Machine-learning estimates, not calculations

| formula | method | remark | work of separation [J/m²] |
|---|---|---|---|
| orthorhombic FeAl6(001) on a cubic Ni3Ge(110) substrate | ML-r²SCAN+rVV10 | - | 4.51 |
| hexagonal Pd2Ge(11-21) on a CsCl-type VTc(111) substrate | ML-r²SCAN+rVV10 | - | 3.83 |
| tetragonal Ti5Te4(110) on a monoclinic Ga4GeO8(001) substrate | ML-r²SCAN+rVV10 | this method failed a lab check: work of separation | 0.99 |
| γ-Ca2GeO4(010) on a t-ZrO2(100) substrate | ML-r²SCAN+rVV10 | - | 1.64 |
| L12 ScRh3(100) on a hexagonal Co(10-10) substrate | ML-r²SCAN+rVV10 | - | 3.97 |
| I4/mmm TiGa3(001) on C2/m Hf2Te(001) | ML-r²SCAN+rVV10 | - | 1.87 |
| tetragonal Pt2Si(112) on a D019 Ti3Al(20-21) substrate | ML-r²SCAN+rVV10 | - | 4.03 |
| P-6m2 WC(10-10) on P63/mmc Ti(0001) | ML-r²SCAN+rVV10 | - | 6.39 |
| FeSi-type PdGa(100) on a rhombohedral Pt3Te4(0001) substrate | ML-r²SCAN+rVV10 | - | 1.05 |
| zinc-blende BN(100) on a rhombohedral BaNiF6(10-10) substrate | ML-r²SCAN+rVV10 | - | 2.85 |
| rhombohedral Bi(01-12) on a rhombohedral BaSiF6(11-20) substrate | ML-r²SCAN+rVV10 | this method failed a lab check: work of separation | 0.21 |
| tetragonal Sn(110) on a trigonal Ti3O(10-11) substrate | ML-r²SCAN+rVV10 | - | 3.16 |
| bct In(001) on a TiO2(101) [P42/mnm] substrate | ML-r²SCAN+rVV10 | this method failed a lab check: work of separation | 0.59 |
| full-Heusler Co2MnSn(100) on a tetragonal TaRu(110) substrate | ML-r²SCAN+rVV10 | - | 4.93 |
| Pm-3m K3AuO(100) on C2/c YNbO4(010) | ML-r²SCAN+rVV10 | - | 0.47 |
| R-3m Bi2Te3(0001) on P63/mmc BaAgP(0001) | ML-r²SCAN+rVV10 | - | 0.7 |
| Immm CsS(011) on Pbcm CaNb2O4(010) | ML-r²SCAN+rVV10 | - | 1.09 |
| face-centered cubic Th(111) on a MgCu2-type ZrW2(110) substrate | ML-r²SCAN+rVV10 | - | 3.45 |
| Fddd TiSi2(010) on Fd-3m ZnCr2O4(100) | ML-r²SCAN+rVV10 | this method failed a lab check: work of separation | 2.26 |
| monoclinic Pb2O3(10-1) on a tetragonal AlInAs2(100) [zincblende (110)] substrate | ML-r²SCAN+rVV10 | - | 2.18 |
| cubic ZnGa2O4(100) on a cubic AgBr(100) substrate | ML-r²SCAN+rVV10 | - | 0.8 |
| Fm-3m ThP(100) on R-3m MoB2(01-12) | ML-r²SCAN+rVV10 | - | 2.36 |
| half-Heusler YPtSb(100) on a hexagonal LaBr3(11-20) substrate | ML-r²SCAN+rVV10 | - | 0.55 |
| Pnma LaAsTe(100) on I4/mmm Ba2SnO4(001) | ML-r²SCAN+rVV10 | - | 0.96 |
| cubic LaPd3(110) on a face-centered cubic Pd(111) substrate | ML-r²SCAN+rVV10 | - | 3.21 |
| CuZn(110) coating on B-terminated ZrB2(0001) | ML-r²SCAN+rVV10 | this method has passed no lab check, and failed one on pairs that react | 3.66 |
| cubic TlBr(100) on a cubic RbF(100) substrate | ML-r²SCAN+rVV10 | - | 0.26 |
| P63/mmc C(0001) on Pm-3m VTc(110) | ML-r²SCAN+rVV10 | - | 0.95 |
| cubic ScS(100) on an orthorhombic HfSi2(021) substrate | ML-r²SCAN+rVV10 | - | 1.3 |
| F-43m CdTe(110) on I-42d CuGaS2(110) | ML-r²SCAN+rVV10 | - | 0.24 |
| body-centered cubic Ta(110) on a tetragonal Mo3B2(110) substrate | ML-r²SCAN+rVV10 | - | 5.69 |
| CsCl-type TiRe(110) on a tetragonal MgF2(110) substrate | ML-r²SCAN+rVV10 | this method failed a lab check: work of separation | 0.8 |